- NbGa$_3$ (101) [I4/mmm] contact on BiNbO$_4$ (010) [Pnna]: ML-r2SCAN+rVV10 with HSE06 band edges (remark: this method failed a lab check) n-type Schottky barrier height 1.22 eV
- PrH$_2$ (111) [Fm$\bar{3}$m] contact on Ag$_2$GeS$_3$ (100) [Cmc2$_1$]: ML-r2SCAN+rVV10 with HSE06 band edges (remark: this method failed a lab check; 4f levels left out) n-type Schottky barrier height 0.17 eV
- Pd$_3$Sn (100) [Pm$\bar{3}$m] contact on AlN (11$\bar{2}$0) [P6$_3$mc]: ML-r2SCAN+rVV10 with HSE06 band edges (remark: this method failed a lab check) n-type Schottky barrier height 3.34 eV
- AlB$_2$ (10$\bar{1}$1) [P6/mmm] contact on As$_2$Te$_3$ (100) [C2/m]: ML-r2SCAN+rVV10 with HSE06 band edges (remark: this method failed a lab check) n-type Schottky barrier height 0.16 eV
- CuAl$_2$ (110) [I4/mcm] contact on CaSnO$_3$ (010) [Pnma]: ML-r2SCAN+rVV10 with HSE06 band edges (remark: this method failed a lab check) n-type Schottky barrier height 0.44 eV
- C2/c Cu6Sn5(110) on Cc Ga2Se3(010): ML-r2SCAN+rVV10 with HSE06 band edges (remark: this method failed a lab check) n-type Schottky barrier height 0.98 eV
- YSi$_2$ (001) [I4$_1$/amd] contact on MgGeN$_2$ (010) [Pna2$_1$]: ML-r2SCAN+rVV10 with HSE06 band edges (remark: this method failed a lab check) n-type Schottky barrier height 1.39 eV
- Sn (110) [I4$_1$/amd] contact on Ag$_2$ZnSnS$_4$ (103) [I$\bar{4}$2m]: ML-r2SCAN+rVV10 with HSE06 band edges (remark: this method failed a lab check) n-type Schottky barrier height 0.42 eV
- Cu$_3$Al (001) [Pmmn] contact on MgO (100) [Fm$\bar{3}$m], lattice match 2: ML-r2SCAN+rVV10 with HSE06 band edges (remark: this method failed a lab check) n-type Schottky barrier height 3.43 eV
- TaN (100) [Fm$\bar{3}$m] contact on Cs$_2$S (101) [Pnma]: ML-r2SCAN+rVV10 with HSE06 band edges (remark: this method failed a lab check) n-type Schottky barrier height 1.16 eV
- YAg (110) [Pm$\bar{3}$m] contact on NaErS$_2$ (0001) [R$\bar{3}$m]: ML-r2SCAN+rVV10 with HSE06 band edges (remark: this method failed a lab check; 4f levels left out) n-type Schottky barrier height 0.40 eV
- Au (111) [Fm$\bar{3}$m] contact on LaVO$_4$ (011) [P2$_1$/c]: ML-r2SCAN+rVV10 with HSE06 band edges (remark: this method failed a lab check) n-type Schottky barrier height 1.59 eV
- Fm-3m Cu(111) on F-43m ZnTe(110), fit 2: ML-r2SCAN+rVV10 with HSE06 band edges (remark: this method failed a lab check) n-type Schottky barrier height 0.95 eV
- Ag (111) [Fm$\bar{3}$m] contact on AlAsO$_4$ (01$\bar{1}$2) [P3$_1$21], lattice match 2: ML-r2SCAN+rVV10 with HSE06 band edges (remark: this method failed a lab check) n-type Schottky barrier height 2.07 eV
- Sn (101) [I4$_1$/amd] contact on Cu$_2$CdGeSe$_4$ (001) [I$\bar{4}$2m]: ML-r2SCAN+rVV10 with HSE06 band edges (remark: this method failed a lab check) n-type Schottky barrier height 0.04 eV
- Fm-3m Fe3Si(111) on P63mc BeO(11-20): ML-r2SCAN+rVV10 with HSE06 band edges (remark: this method failed a lab check) n-type Schottky barrier height 4.60 eV
- P4/mmm CuAu(110) on Cmc21 SrBi2Ta2O9(110): ML-r2SCAN+rVV10 with HSE06 band edges (remark: this method failed a lab check) n-type Schottky barrier height 0.60 eV
- Cu$_3$Sn (001) [Pmmn] contact on In$_2$O$_3$ (110) [Ia$\bar{3}$]: ML-r2SCAN+rVV10 with HSE06 band edges (remark: this method failed a lab check) n-type Schottky barrier height -0.14 eV
- ZrN (100) [Fm$\bar{3}$m] contact on CaZn$_2$P$_2$ (0001) [P$\bar{3}$m1]: ML-r2SCAN+rVV10 with HSE06 band edges (remark: this method failed a lab check) n-type Schottky barrier height 0.46 eV
- Cu (100) [Fm$\bar{3}$m] contact on ThCl$_4$ (001) [I4$_1$/amd]: ML-r2SCAN+rVV10 with HSE06 band edges (remark: this method failed a lab check) n-type Schottky barrier height 1.04 eV
- W (110) [Im$\bar{3}$m] contact on 6H SiC (10$\bar{1}$0): ML-r2SCAN+rVV10 with HSE06 band edges (remark: this method failed a lab check) n-type Schottky barrier height 1.38 eV
- P63/mmc AuSn(10-11) on Pm-3m BaSnO3(100): ML-r2SCAN+rVV10 with HSE06 band edges (remark: this method failed a lab check) n-type Schottky barrier height -0.11 eV
- TiN (100) [Fm$\bar{3}$m] contact on BP (110) [F$\bar{4}$3m]: ML-r2SCAN+rVV10 with HSE06 band edges (remark: this method failed a lab check) n-type Schottky barrier height 1.21 eV
- In (101) [I4/mmm] contact on Bi$_2$O$_3$ (010) [P2$_1$/c]: ML-r2SCAN+rVV10 with HSE06 band edges (remark: this method failed a lab check) n-type Schottky barrier height 0.79 eV
- Ru (10$\bar{1}$0) [P6$_3$/mmc] contact on ErAuSn (100) [F$\bar{4}$3m]: ML-r2SCAN+rVV10 with HSE06 band edges (remark: this method failed a lab check; 4f levels left out) n-type Schottky barrier height 0.24 eV
- Er (10$\bar{1}$0) [P6$_3$/mmc] contact on CaGeN$_2$ (001) [I$\bar{4}$2d]: ML-r2SCAN+rVV10 with HSE06 band edges (remark: this method failed a lab check; 4f levels left out) n-type Schottky barrier height 1.77 eV
- Fm-3m VN(100) on Pm-3m Ca3BiN(100): ML-r2SCAN+rVV10 with HSE06 band edges (remark: this method failed a lab check) n-type Schottky barrier height 0.82 eV
- BaAg$_5$ (11$\bar{2}$1) [P6/mmm] contact on ZrSiO$_4$ (110) [I4$_1$/amd]: ML-r2SCAN+rVV10 with HSE06 band edges (remark: this method failed a lab check) n-type Schottky barrier height 1.39 eV
- WSi$_2$ (110) [I4/mmm] contact on ZnV$_2$O$_6$ (001) [C2/m]: ML-r2SCAN+rVV10 with HSE06 band edges (remark: this method failed a lab check) n-type Schottky barrier height 0.67 eV
- TiSi$_2$ (010) [Cmcm] contact on HoN (100) [Fm$\bar{3}$m]: ML-r2SCAN+rVV10 with HSE06 band edges (remark: this method failed a lab check; 4f levels left out) n-type Schottky barrier height -0.20 eV
- LaZn$_5$ (10$\bar{1}$0) [P6/mmm] contact on SrSiO$_3$ (11$\bar{1}$) [C2/c]: ML-r2SCAN+rVV10 with HSE06 band edges (remark: this method failed a lab check) n-type Schottky barrier height 1.37 eV
- Co$_2$MnSi (111) [Fm$\bar{3}$m] contact on CsF (110) [Fm$\bar{3}$m]: ML-r2SCAN+rVV10 with HSE06 band edges (remark: this method failed a lab check) n-type Schottky barrier height 1.70 eV